Estimated by a model fitted to DFT

crystal & space group & case & method & energy released by the reaction Ta_Zr(-1) + Y_Hf(-1) → Ta_Zr–Y_Hf(-2) [eV] \\
\hline
HfZrO4 & Pc & Y in place of one Hf atom beside substitutional Ta on the Zr sublattice, an ordered alloy & ML-estimated HSE06 & -0.06 \\